Estimated by a model fitted to DFT

1. P213 CoSi (100) on a Fm-3m TaC (100) substrate: estimated r²SCAN+rVV10 work of separation per unit area 2.95 J/m^2
2. Fm-3m NbN (100) on a Fm-3m YP (100) substrate: estimated r²SCAN+rVV10 work of separation per unit area 1.35 J/m^2
3. P-4m2 AlInAs2 (001) [zincblende (100)] on a F-43m GaSb (100) substrate: estimated r²SCAN+rVV10 work of separation per unit area 1.94 J/m^2
4. P4/nmm TmOI(001) on R-3m KLaO2(10-14): estimated r²SCAN+rVV10 work of separation per unit area 0.36 J/m^2
5. Pmmn Cu3Al(100) on Fm-3m Co(111): estimated r²SCAN+rVV10 work of separation per unit area 4.12 J/m^2
6. C2 Ni5Ge3 (110) on a P-3m1 PtSe2 (0001) substrate: estimated r²SCAN+rVV10 work of separation per unit area 1.25 J/m^2
7. Cu3Au (111) on rock salt-structured HfN (110): estimated r²SCAN+rVV10 (remark: this method has passed no lab check, and failed one on pairs that react) interface separation energy 3.07 J/m^2
8. P63mc ZnO (10-10) on a Pnma Cs2S (001) substrate: estimated r²SCAN+rVV10 work of separation per unit area 0.73 J/m^2
9. Pm-3m Pd3Sn (111) on a P6/mmm ZrB2 (0001) substrate: estimated r²SCAN+rVV10 work of separation per unit area 4.25 J/m^2
10. P6/mmm HfB2 (0001) on a Fm-3m HfB12 (111) substrate: estimated r²SCAN+rVV10 work of separation per unit area 9.2 J/m^2
11. P4/mmm MnGa (001) on an I-42d ZnSiAs2 (100) substrate: estimated r²SCAN+rVV10 (remark: this method failed a lab check: work of separation) work of separation per unit area 2.17 J/m^2
12. Pm-3m YAg (110) on a Pnma BaCO3 (101) substrate: estimated r²SCAN+rVV10 (remark: this method failed a lab check: work of separation) work of separation per unit area 0.97 J/m^2
13. Immm RbO (001) on a R-3c NdAlO3 (10-14) substrate: estimated r²SCAN+rVV10 work of separation per unit area 0.28 J/m^2
14. R-3 CrGeTe3 (0001) on a Fm-3m Cs2GeF6 (111) substrate: estimated r²SCAN+rVV10 work of separation per unit area 0.18 J/m^2
15. Fm-3m Pt (100) on a Cmc21 Y3GaO6 (110) substrate: estimated r²SCAN+rVV10 (remark: this method failed a lab check: work of separation) work of separation per unit area 1.41 J/m^2
16. P6422 TaSi2(0001) on Pm-3m LaMg(111): estimated r²SCAN+rVV10 work of separation per unit area 2.54 J/m^2